Output of a DFT surrogate for possibly hypothetical materials

With ML-r²SCAN+rVV10, we obtain for CoMgDy2Sb (P4/mmm, tetragonal) a reflectance at the dip minimum of 42 %.
Calculations on Te4Zn4Ga (I4/mmm, tetragonal) with ML-r2SCAN yield a LSPR quality factor −ε′/ε″ (λ = 633 nm) of 0.0.
Calculations on CrHfAs (I4/mmm, tetragonal) with ML-r2SCAN yield a fraction of daylight transmitted by a 10-nm-thick film of 25 %.
With ML-r²SCAN+rVV10, we obtain for KAsS2 (C2/c, monoclinic) (temperature: 300 K) a percent of heat-carrying phonon scattering due to four-phonon processes of 14.
With ML-r²SCAN shifted to the HSE06 gap, we obtain for LaTmS3 (P21/m) a threshold energy for direct absorption of 1 per micrometer of 2.4 eV.
With ML-r²SCAN with HSE06 band edges, we obtain for Be4B on Si(110), with segregated H (remark: this method failed a lab check) a p-type Schottky barrier of 0.7 eV.
With ML-r²SCAN+rVV10, we obtain for PdCoO2(01-12) grown on Cu3AsS4(010) an interface dipole potential of 0.0 eV.
Calculations on Au6RhPd2Ni3Ti6Hf6 (C2/m, monoclinic) with ML-r2SCAN yield a SOC-corrected cohesive energy of 5.2 eV atom⁻¹.
With ML-r2SCAN, we obtain for Ni4Ga2In14ZrLaRb2 (Cmmm, orthorhombic) an atomic volume of 24 Å^3/atom.
With ML-r2SCAN, we obtain for In2Ga2Mg2Sr (C2/m, monoclinic) an imaginary dielectric function ε_2 (interband only) at 3 eV of 15.
Calculations on LaZn (P3) with ML-r2SCAN yield a θ_D of 188 K.
Calculations on W12Pt2CdTa2La3 (P1, triclinic) with ML-r2SCAN yield a second-order elastic constant C66 of 69 GPa.
With ML-r²SCAN+SOC, we obtain for BiAgGeTe3 (P2_1/m, monoclinic) a valence-band linear Rashba/Dresselhaus spin-splitting coefficient of 0.000 eV Å.
Calculations on Bi3InSc2 (Cmmm, orthorhombic) with ML-r2SCAN yield an imaginary dielectric function ε_2 (interband only) at 1.5 eV of 29.
With ML-r2SCAN, we obtain for the (101) surface of LiCaPO4 (I-4) an occupied surface-state energy referenced to the valence band top of 0.40 eV.
Calculations on SnKRbO3 (C2/c, monoclinic) with ML-r2SCAN yield a widest phononic band gap of 67 cm⁻¹.